Within ML-r2SCAN with HSE06 band edges, interstitial Cl in LaOCl (P4/nmm) (remark: further charges may be stable) is found to have a (−1/0) acceptor level above the valence band of 2.01 eV.
Within ML-DD-RSH-CAM, interstitial Sc in CsSc2TaO6 (R-3) (remark: further charges may be stable) is found to have a (0/+1) donor level above the valence band of 6.84 eV.
Within ML-DFT-r2SCAN, the (011) surface plane of orthorhombic Al3Ag5 (Amm2, orthorhombic) is found to have a surface energy of 0.91 J/m².
Te0.62Si0.27Ge0.11 glass was studied in ML-r2SCAN+D3 (remark: a learned potential made the glass), where its formation energy E_f equals 0.03 eV per atom.
Within ML-DFT-r2SCAN, a Lu5Si3 contact on Si (111), with segregated Te is found to have an interfacial energy σ of 0.53 J/m².
rhombohedral Pd2CO (R-3m, rhombohedral) was studied in ML-DFT-r2SCAN, where its formation energy equals -0.08 eV per atom.
Within ML-r2SCAN+rVV10 with HSE06 band edges, the single-layer MoSi2N4/Sn (100) interface (remark: this method failed a lab check) is found to have an n-SBH of 0.44 eV.
Within an ML model of a learned potential, amorphous Si35Ge15Ga8S36Se6 is found to have a volumetric mass density of 2.99 g/cm³.
a Hf5Ge3 contact on 3C-SiC (100) was studied in ML-DFT-r2SCAN, where its interfacial energy σ equals 1.81 J/m².
glassy Co0.77Hf0.23 was studied in ML-DFT-r2SCAN (remark: a learned potential made the glass; the modulus is about 15% above a fully relaxed glass's), where its Young's modulus of elasticity equals 144 GPa.
Within ML-DFT-r2SCAN, the (101) surface plane of monoclinic Ti2K2Rb4O7 (P21/c, monoclinic) is found to have an IP of 3.56 eV.
tetragonal Be17Ag2Te18 (P-4m2, tetragonal) was studied in ML-DFT-HSE06, where its formation energy equals -0.44 eV per atom.